Estimated by a model fitted to DFT

- interface between Rh (111) and zinc blende-type SiC (110): ML-estimated r²SCAN+rVV10 (remark: this method failed its lab check) work of separation 4.02 J/m²